{"compound": "crystalline Ni3TaC4–Al2O3 interface", "method": "ML-DFT (r2SCAN)", "remark": "a learned potential made the glass", "unrelaxed W_ad [J/m2]": 1.2}
{"compound": "crystalline MoTaN2–ZrO2 interface, interfacial oxygen 2 nm⁻²", "method": "ML-DFT (r2SCAN)", "remark": "a learned potential made the glass", "unrelaxed W_ad [J/m2]": 3.7}
{"compound": "InNi on amorphous ZrO2 with 7 O/nm² between them", "method": "ML-DFT (r2SCAN)", "remark": "a learned potential made the glass", "unrelaxed W_ad [J/m2]": 2.6}
{"compound": "crystalline W3ZrC4 on amorphous HfO2", "method": "ML-DFT (r2SCAN)", "remark": "a learned potential made the glass", "unrelaxed W_ad [J/m2]": 1.8}
{"compound": "crystalline NbPd–ZrO2 interface, interfacial oxygen 4.5 nm⁻²", "method": "ML-DFT (r2SCAN)", "remark": "a learned potential made the glass", "unrelaxed W_ad [J/m2]": 3.4}
{"compound": "largely disordered CuNb–HfSiO4 interface, interfacial oxygen 2 nm⁻²", "method": "ML-DFT (r2SCAN)", "remark": "a learned potential made the glass", "unrelaxed W_ad [J/m2]": 2.2}
{"compound": "RuPt–ZrO2 interface", "method": "ML-DFT (r2SCAN)", "remark": "a learned potential made the glass", "unrelaxed W_ad [J/m2]": 1.8}
{"compound": "crystalline RuN–HfO2 interface, interfacial oxygen 2 nm⁻²", "method": "ML-DFT (r2SCAN)", "remark": "a learned potential made the glass", "unrelaxed W_ad [J/m2]": 2.6}
{"compound": "Ba3Ti–Al2O3 interface", "method": "ML-DFT (r2SCAN)", "remark": "a learned potential made the glass", "unrelaxed W_ad [J/m2]": 2.6}
{"compound": "Cu3Ir–ZrO2 interface", "method": "ML-DFT (r2SCAN)", "remark": "a learned potential made the glass", "unrelaxed W_ad [J/m2]": 1.5}
{"compound": "crystalline AgTi–ZrO2 interface", "method": "ML-DFT (r2SCAN)", "remark": "a learned potential made the glass", "unrelaxed W_ad [J/m2]": 3.1}
{"compound": "Sr3Co–HfSiO4 interface", "method": "ML-DFT (r2SCAN)", "remark": "a learned potential made the glass", "unrelaxed W_ad [J/m2]": 2.5}
{"compound": "largely disordered AuPt–Al2O3 interface", "method": "ML-DFT (r2SCAN)", "remark": "a learned potential made the glass", "unrelaxed W_ad [J/m2]": 0.9}
{"compound": "Ni3Ga–HfSiO4 interface", "method": "ML-DFT (r2SCAN)", "remark": "a learned potential made the glass", "unrelaxed W_ad [J/m2]": 0.8}
{"compound": "crystalline Mo3AlN4–ZrO2 interface", "method": "ML-DFT (r2SCAN)", "remark": "a learned potential made the glass", "unrelaxed W_ad [J/m2]": 2.5}
{"compound": "Hf3W on amorphous ZrO2", "method": "ML-DFT (r2SCAN)", "remark": "a learned potential made the glass", "unrelaxed W_ad [J/m2]": 4.3}
{"compound": "crystalline Os3CaN4 on amorphous HfO2", "method": "ML-DFT (r2SCAN)", "remark": "a learned potential made the glass", "unrelaxed W_ad [J/m2]": 2.3}
{"compound": "SrZr on amorphous HfO2", "method": "ML-DFT (r2SCAN)", "remark": "a learned potential made the glass", "unrelaxed W_ad [J/m2]": 2.7}
{"compound": "HfSb–ZrO2 interface, interfacial oxygen 4.5 nm⁻²", "method": "ML-DFT (r2SCAN)", "remark": "a learned potential made the glass", "unrelaxed W_ad [J/m2]": 3.6}
{"compound": "crystalline Nb3Al–ZrO2 interface", "method": "ML-DFT (r2SCAN)", "remark": "a learned potential made the glass", "unrelaxed W_ad [J/m2]": 3.1}
{"compound": "Ga3Sr on amorphous ZrO2", "method": "ML-DFT (r2SCAN)", "remark": "a learned potential made the glass", "unrelaxed W_ad [J/m2]": 1.8}
{"compound": "La3Ba–ZrO2 interface", "method": "ML-DFT (r2SCAN)", "remark": "a learned potential made the glass", "unrelaxed W_ad [J/m2]": 3.4}
{"compound": "crystalline Ni3Tc–HfO2 interface, interfacial oxygen 7 nm⁻²", "method": "ML-DFT (r2SCAN)", "remark": "a learned potential made the glass", "unrelaxed W_ad [J/m2]": 2.4}
{"compound": "Ni3Zn–Al2O3 interface", "method": "ML-DFT (r2SCAN)", "remark": "a learned potential made the glass", "unrelaxed W_ad [J/m2]": 1.3}
{"compound": "crystalline BiAlC2–Al2O3 interface, interfacial oxygen 4.5 nm⁻²", "method": "ML-DFT (r2SCAN)", "remark": "a learned potential made the glass", "unrelaxed W_ad [J/m2]": 2.3}
{"compound": "crystalline Zr3Hf on amorphous Al2O3", "method": "ML-DFT (r2SCAN)", "remark": "a learned potential made the glass", "unrelaxed W_ad [J/m2]": 4.0}
{"compound": "V3Ga–HfO2 interface, interfacial oxygen 2 nm⁻²", "method": "ML-DFT (r2SCAN)", "remark": "a learned potential made the glass", "unrelaxed W_ad [J/m2]": 2.9}
{"compound": "crystalline Al3V–HfO2 interface", "method": "ML-DFT (r2SCAN)", "remark": "a learned potential made the glass", "unrelaxed W_ad [J/m2]": 2.0}
{"compound": "crystalline MoPd–ZrO2 interface, interfacial oxygen 7 nm⁻²", "method": "ML-DFT (r2SCAN)", "remark": "a learned potential made the glass", "unrelaxed W_ad [J/m2]": 2.4}
{"compound": "largely disordered NiTi on amorphous HfSiO4", "method": "ML-DFT (r2SCAN)", "remark": "a learned potential made the glass", "unrelaxed W_ad [J/m2]": 3.1}
{"compound": "AlIr on amorphous HfO2", "method": "ML-DFT (r2SCAN)", "remark": "a learned potential made the glass", "unrelaxed W_ad [J/m2]": 2.7}
{"compound": "crystalline AlTa–HfSiO4 interface", "method": "ML-DFT (r2SCAN)", "remark": "a learned potential made the glass", "unrelaxed W_ad [J/m2]": 1.8}